Values estimated by a neural network for known or invented materials

Calculations on amorphous TiMgZrN (atomic ratio Ti:Mg:Zr:N = 38:25:17:20) with ML-r2SCAN (remark: a learned potential made the glass; the modulus is about 15% above a fully relaxed glass's) yield a Young's modulus of 100 GPa.
Calculations on the interface of GaAs$_{0.125}$P$_{0.875}$ with ZnSe, coherently strained to (001)-oriented GaP with ML-HSE06 + SOC (remark: this method failed a lab check) yield a conduction-band offset (ZnSe minus GaAs$_{0.125}$P$_{0.875}$) of -0.1 eV.
Calculations on the interface of Al$_{0.75}$Ga$_{0.25}$Sb with In$_{0.1875}$Al$_{0.0625}$Ga$_{0.75}$As$_{0.375}$Sb$_{0.625}$, coherently strained to (110)-oriented GaSb with ML-HSE06 + SOC (remark: this method failed a lab check) yield a valence-band offset (Al$_{0.75}$Ga$_{0.25}$Sb minus In$_{0.1875}$Al$_{0.0625}$Ga$_{0.75}$As$_{0.375}$Sb$_{0.625}$) of -0.1 eV.
With ML-r2SCAN, we obtain for a-SiO$_{2}$/(Sc,Ge)O$_{x}$/a-HfO$_{2}$ (Sc:Ge = 75:25 in the interlayer) (remark: a learned potential made the glass; this method failed a lab check; the HfO2 is largely crystalline) a threshold voltage shift of -0.12 V.